Output of a DFT surrogate for known or invented materials:

With ML-HSE06, we obtain for AuCaSe2 (Pna21) a formation energy from the elements of -1.01 eV/atom.
With ML-r2SCAN, we obtain for Sr2VN3 (Cmc21) a me* of 1.11 m₀.
With ML-r2SCAN, we obtain for rhombohedral LuRhS3 (R-3) an incompressibility of 102 GPa.
Calculations on MgCu2 on Si(111) with ML-r2SCAN with HSE06 band edges (remark: this method failed a lab check) yield an n-type barrier height of 0.51 eV.
With ML-r2SCAN+rVV10, we obtain for Im-3m Ta(100) on Ia-3 Gd2O3(110) (remark: this method failed a lab check) a work of interfacial separation of 1.93 J/m^2.
Calculations on a-(TiO2)0.521(MgO)0.351(Y2O3)0.064(SiO2)0.064 with an ML model of a learned potential yield a specific mass of 4.07 g/cc.
Calculations on the Ni2Si(101)/CuZn(110) interface with ML-r2SCAN+rVV10 (remark: this method failed a lab check) yield a work of separation (WoS) of 3.24 J/m^2.
With ML-r2SCAN+rVV10, we obtain for a-Sn4As47Te49 (at.%) (remark: a learned potential made the glass) a gravimetric density of 5.41 g/cc.
Calculations on monoclinic SnBrF (P2_1/c) with ML-r2SCAN yield an estimated band gap of 3.32 eV.
Calculations on NaCl-type gadolinium phosphide with ML-PBEsol yield a bulk resistivity at room temperature of 32.6 μΩ-cm.
With ML-r2SCAN, we obtain for PdCu on H-terminated diamond(110) a γ_int of 0.51 J/m^2.
Calculations on a Pm-3m ScAl3(100)/P4/nmm WO3(001) Schottky contact with ML-r2SCAN+rVV10 with HSE06 band edges (remark: this method failed a lab check) yield an n-type barrier height of -0.97 eV.